These calculated values have been blurred a little, so none is exact.

For reference, the approximate r²SCAN (VASP, on a learned potential's structure, coarse mesh) segregation energy per defect for a (20-21) grain boundary in Ru with S in hole 1 and O for its roomy atom is about -1.62 eV.
In approximate r²SCAN (VASP, on a learned potential's structure, cutoff ev: 450, mesh ang: 32, semicore: True), the segregation energy per defect associated with a (11-22) grain boundary in Ru with O at interstitial site 1 and vacancies at both the expanded site and the compressed site is about -1.36 eV.
The approximate LDA (Quantum ESPRESSO, on a learned potential's structure) segregation energy per defect for a Σ11(113) grain boundary in Ir with H in hole 1 and H in hole 2 and Si for its roomy atom and Si for its tight atom, in a 2-fold cell is -0.51 eV.
As for a Σ3(112) grain boundary in Mo with C in hole 1, the segregation energy per defect with approximate LDA (Quantum ESPRESSO, on a learned potential's structure) comes out at about -1.4 eV.
With the approximate r²SCAN (VASP, on a learned potential's structure, cutoff ev: 450, mesh ang: 32) functional, the segregation energy per defect for a Σ5 (100) twist boundary in copper with carbon occupying interstice 1 and sulfur replacing the host atom at the compressed site works out to about -0.79 eV.
Approximate r²SCAN (Ansatz, on a learned potential's structure, mesh ang: 45) | a Σ17(530) grain boundary in Cu with C in hole 1 | segregation energy per defect | about -0.3 eV
Method: approximate r²SCAN (Ansatz, on a learned potential's structure, mesh ang: 48); property: segregation energy per defect; structure: a Σ3 (112) twin boundary in molybdenum with oxygen replacing the host atom at one spacious site per 2 boundary unit cells; value: 0.11 eV.
This section concerns a (10-11) GB in Ru modeled in a 2-fold cell with its tight site left vacant, whose segregation energy per defect in approximate r²SCAN (Ansatz, relaxing) is about -1.0 eV.
With the approximate r²SCAN (Ansatz, relaxing) functional, the segregation energy per defect for a Σ11(113) grain boundary in Rh with S for its roomy atom works out to about -0.8 eV.
[approximate DFT (r2SCAN)] The segregation energy per defect for a Σ = 5 (210) boundary in iridium containing oxygen in interstitial void 1 is -1.3 eV.
At the approximate HSE06 (VASP, on a learned potential's structure, mesh ang: 24) level, the segregation energy per defect for a (10-13) grain boundary in Ru with C for its roomy atom is 0.98 eV.
Estimated segregation energy per defect for a Σ7(0001) twist GB in ruthenium containing interstitial oxygen at site 1 and substitutional sulfur at the expanded site (approximate r²SCAN (VASP, on a learned potential's structure, cutoff ev: 450, mesh ang: 32, semicore: True)): about -1.34 eV.
